Estimated by a model fitted to DFT

When the As_Zr-In_Zr complex in baddeleyite (ZrO2) is calculated with ML-HSE06, the binding energy (attraction positive) for As_Zr(-1) + In_Zr(-1) → As_Zr–In_Zr(-2) is 0.02 eV.
We ran ML-predicted r2SCAN on lanthanum migration by the interstitial mechanism in BeO (P63mc) (wurtzite, charge +3) and found that its activation energy for migration is 3.1 eV.
We ran ML-estimated HSE06 on the 1NN complex of the Sc-on-Sr substitution with the Si_Ti substitutional defect in tetragonal SrTiO3 and found that its binding energy of the +1 complex is -0.07 eV.
When a nearest-neighbor pair of germanium substituting for gallium and arsenic on the oxygen site in crystalline InGaZnO4, with Ga and Zn ordered in rows is calculated with ML-HSE06, the binding energy of the neutral pair is 1.5 eV.
When a vacant As site paired with Ba substituting for Ga at nearest-neighbour distance in zinc-blende GaAs is calculated with ML-HSE06, the fixed-charge binding energy for Ba_Ga(+1) + v_As(+1) → Ba_Ga–v_As(+2) is 2.01 eV.
We ran ML-HSE06 on Cl replacing an O atom next to Ge on the Al site in alpha-Al2O3 (R-3c) (remark: shallow levels aren't counted) and found that its 0/-1 thermodynamic level (from VBM) is 7.09 eV.
We ran ML-predicted HSE06 on As at a site normally held by O directly beside Ti at a site normally held by Ga in monoclinic Ga2O3 (remark: shallow levels aren't counted) and found that its ε(+6/+4) above the valence band maximum is 0.83 eV.
When a complex of one Ag atom in place of a host Si atom and Pd occupying one C site at nearest-neighbour separation in 4H-SiC is calculated with ML-predicted HSE06, the binding energy (positive if they attract) (Ag_Si(-2) + Pd_C(-1) → Ag_Si–Pd_C(-3)) is 1.18 eV.
When the Be interstitial, q = 0 in ZnSe (zinc-blende) is calculated with ML-predicted r2SCAN, the long-range migration barrier is 0.76 eV.
When B in place of one Si atom paired with I in place of one O atom in α-quartz SiO2 is calculated with ML-estimated HSE06, the binding energy (positive if they attract) (B_Si(-1) + I_O(+1) → B_Si–I_O(0)) is 2.57 eV.
When F on interstitial sites in Au (Fm-3m) (fcc) is calculated with estimated r2SCAN, the kinetic barrier to long-range diffusion is 0.35 eV.
We ran ML-predicted HSE06 on a chromium interstitial beside aluminum on the hafnium site in polar orthorhombic HfO2 (Pca21) (remark: shallow levels aren't counted) and found that its distance of the +2/+1 level below the conduction band is 3.53 eV.
We ran surrogate HSE06 on a complex of Mn at an interstitial site and one Zr atom in place of a host In atom at nearest-neighbour separation in bixbyite In2O3 (remark: shallow levels aren't counted) and found that its +2/+1 level, VBM-referenced is 2.16 eV.
When the Be_Si-V_Ge pair in SiGe, ordered as zinc blende (the real alloy is random) is calculated with ML-estimated HSE06, the equilibrium binding energy at mid-gap is 0.56 eV.
We ran ML-estimated hybrid DFT (HSE06) on a complex of vanadium in an interstitial position and iron in an interstitial position in wurtzite AlN (P6_3mc, hexagonal) and found that its binding energy of the complex (n-type limit, E_F = E_c, energy cost of separating the pair) is 1.07 eV.
We ran ML-estimated r2SCAN on N on interstitial sites with charge 0 in BAs (zinc-blende) and found that its migration barrier is 1.53 eV.